Output of a DFT surrogate for materials that may not exist (not calculations)

With ML-DFT (r2SCAN), we obtain for V2Sc3 [P4/mmm] a 700–1350 nm absorption cross section per volume of a sphere in water in the small-particle limit of 6.18 μm²/μm³.
Calculations on CaNiSi2O6 [P-1] with ML-r²SCAN+U yield a μ_0M_s of 0.001 T.
Calculations on silicon(110) contacted by NbCrN with ML-r²SCAN with HSE06 band edges (remark: this method failed a lab check) yield a p-type Schottky barrier height of 0.66 eV.
With ML-r²SCAN+rVV10, we obtain for amorphous tin-silicon-tellurium (13 at.% Sn, 43 at.% Si and 44 at.% Te) (remark: a learned potential made the glass) an average CN of 3.0.